Approximate values from a learned model for known or invented materials (not first-principles results)

| Crystal | Space group | Case | Method | Remark | Result |
|---|---|---|---|---|---|
| orthorhombic BaPOF5 | No. 57 | - | ML-DFT (r2SCAN) | - | 12 component of the elastic stiffness tensor in Voigt notation 28 GPa |
| monoclinic Ca(SH)Br | No. 12 | - | ML-DFT (r2SCAN) | - | Frohlich coupling strength for holes 4.3 |
| orthorhombic Zn3AsBr2Cl | No. 58 | - | ML-r2SCAN+rVV10 | - | energy distance from the lowest conduction band to the next 0.61 eV |
| Mg7MnN6 | Pbcn | - | ML-r2SCAN shifted to the HSE06 gap | - | Δn(589 nm) 0.34 |
| Sr2BaAlO4F | Ima2 | - | ML-HSEsol | - | net magnetization 0.000 μB/atom |
| monoclinic silver potassium nitrate (KAg(NO3)2) | No. 14 | - | ML-DFT (r2SCAN) | - | heat capacity per unit mass at constant volume and 298 K 0.621 kJ/(kg K) |
| Zr8MnFeNi2Pt8 | I422 | - | ML-DFT (r2SCAN) | - | 13 component of the elastic stiffness tensor in Voigt notation 135 GPa |
| tetragonal InHfSbS6 | No. 102 | - | ML-r2SCAN + SOC | - | SOC-corrected r2SCAN band gap 0.50 eV |
| monoclinic PtSeS | No. 11 | - | ML-r2SCAN + SOC | - | valence-band spin-splitting energy 0.00 meV |
| HfO2 | P21/c | La on Hf's site, in the growth that favours it most | ML-r2SCAN with HSE06 band edges | further charges may be stable | energy of formation for net charge -1 with the electron chemical potential at the VBM 3.94 eV |
| hexagonal Lu2In3C3N | No. 194 | - | ML-DFT (r2SCAN) | - | energy of cohesion 5.03 eV/atom |
| cubic K2NaGdH6 | No. 225 | - | ML-DFT (r2SCAN) | - | net magnetization 0.001 μB/atom |
| orthorhombic Mn5P2Tl | No. 55 | - | ML-DFT (r2SCAN) | - | reflectivity at 550 nm 49.5 % |
| tetragonal manganese(II) telluride (MnTe) | No. 129 | (001) face, from the bulk band edges | ML-hybrid DFT (HSE06) | - | electron affinity (EA) 3.78 eV |
| monoclinic Sb8Se3 | No. 12 | - | ML-DFT (r2SCAN) | - | energy of cohesion 2.64 eV/atom |
| Mg4Se3Te | Pmn21 | - | ML-r2SCAN and r2SCAN+rVV10 | - | highest polar LO phonon frequency 337 cm⁻¹ |
| SiCo2Ni | I-4m2 | - | ML-DFT (r2SCAN) | - | net magnetization 0.773 μB/atom |
| CoPd2HfMo6 | P-1 | - | ML-r2SCAN+U | - | ρ_calc 11.1 g cm⁻³ |
| rhombohedral Li2Bi3 | No. 167 | - | ML-r2SCAN+rVV10 | - | P-wave velocity VP 2.42 km s⁻¹ |
| monoclinic ordered In1.75Ga0.25O3 | No. 15 | C atom occupying an O lattice site | ML-hybrid DFT (HSE06) | further charges may be stable | (+/0) level's depth below the conduction band minimum 0.30 eV |
| BaAlF5 | Cmcm | (001) surface | ML-r2SCAN+U | - | isotropic part of the surface stress tensor (positive for tension) 0.91 N/m |
| trigonal Y2AlV3N2 | No. 156 | - | ML-DFT-PBEsol | - | net magnetization 0.000 μB/atom |
| rhombohedral Li4SbNb3O12 | No. 146 | - | ML-DFT (r2SCAN) | - | conduction-band effective mass parallel to the ab plane 2.11 m0 |
| tetragonal BaMo5In4 | No. 123 | - | ML-DFT (r2SCAN) | - | 13 component of the elastic stiffness tensor in Voigt notation 46 GPa |
| rhombohedral Ce2H2TeS2 | No. 166 | - | ML-r2SCAN+rVV10 shifted to the HSE06 gap | - | estimated absorption onset relative to the band gap 0.110 eV |
| orthorhombic indium oxide chloride (InOCl) | No. 59 | - | ML-r2SCAN+rVV10 | - | 66 component of the elastic stiffness tensor in Voigt notation 53.2 GPa |
| C10H10CoN4Cs4 | P-1 | - | ML-r2SCAN+rVV10 | - | K/μ 2.61 |
| orthorhombic AlV7CuO12 | No. 69 | - | ML-hybrid DFT (HSE06) | - | estimated Eg (with SOC) 1.33 eV |
| Cd(NH3)CO3 | Pna21 | - | ML-r2SCAN+rVV10 and r2SCAN | - | largest shear component of the piezoelectric strain tensor 19.7 pC/N |
| triclinic C12H12N6O4 | No. 2 | - | ML-r2SCAN+rVV10 shifted to the HSE06 gap | - | RI at 589 nm 1.86 |
| trigonal Ni15Sn24Pd | No. 156 | - | ML-DFT (r2SCAN) | - | electronic density of states at the Fermi level N(EF) 0.381 per eV per atom |
| tetragonal BaSrTi2N4 | No. 99 | - | ML-DFT (r2SCAN) | - | electronic polarisability 19.3 Å³ per formula unit |